Learned estimates of DFT results for possibly hypothetical materials:

| Formula | Space group | Case | Functional | Remark | Result |
|---|---|---|---|---|---|
| yttrium hafnium boride (YHfB4) | P6/mmm, #191 | - | ML-r2SCAN meta-GGA | - | stiffness matrix element C12 54 GPa |
| Li(100) [Im-3m] on a CuS(0001) [P63/mmc] substrate | - | - | ML-r2SCAN+rVV10 | - | work function difference (Li minus CuS) -1.2 eV |
| Tb-Ga-In compound TbGa2In | Fm-3m, #225 | - | ML-r2SCAN meta-GGA | - | bulk modulus 68 GPa |
| neodymium dysprosium iron silicide (Nd3DyFe6Si8) | P-4, #81 | - | ML-r2SCAN meta-GGA | - | real part ε1 of the complex permittivity for 633 nm light 4 |
| USc2H2O7 | R-3m, #166 | - | ML-r2SCAN meta-GGA | - | total infrared absorption intensity 13200 km/mol |
| gadolinium nickel oxide (Gd2Ni2O5) | Pnnm, #58 | - | ML-r2SCAN+U | - | estimated direct band gap 2.7 eV |
| Zn4As6N12S | I-43m, #217 | N-on-Zn antisite defect | ML-HSE06 hybrid DFT | further charges may be stable | (+/0) defect level below the bottom of the conduction band 2.6 eV |
| MgPt2Si | Fm-3m | - | ML-r2SCAN meta-GGA | - | Fermi velocity vF (rms) 9 ×10⁵ m/s |